Surrogate-model predictions

Compound & Theory & Remark & W_sep [J/m²] \\
\hline
rhombohedral MoS₂(0001) covered by trigonal HfTe₂(0001) & surrogate r²SCAN+rVV10 & this method failed a lab check: work of separation & 0.3 \\
MAX-phase Ti₂GaN(101̄1) covered by B2 TbMg(111) & surrogate r²SCAN+rVV10 & - & 2.38 \\
rhombohedral KSmS₂(101̄4) covered by fcc Al(111) & surrogate r²SCAN+rVV10 & this method failed a lab check: work of separation & 0.66 \\
cubic KBr(100) covered by fcc Ni(111) & surrogate r²SCAN+rVV10 & this method failed a lab check: work of separation & 0.44 \\
rock-salt NiO(100) covered by orthorhombic BaGeO₃(001) & surrogate r²SCAN+rVV10 & - & 0.92 \\
pyrochlore Gd₂Ti₂O₇(110) covered by cubic PbS(110) & surrogate r²SCAN+rVV10 & - & 0.54 \\
L12 VRh₃(100) covered by hexagonal MnAs(101̄0) & surrogate r²SCAN+rVV10 & - & 3.31 \\
loellingite FeAs₂(010) covered by orthorhombic Pd₃Te₂(110) & surrogate r²SCAN+rVV10 & this method failed a lab check: work of separation & 1.63 \\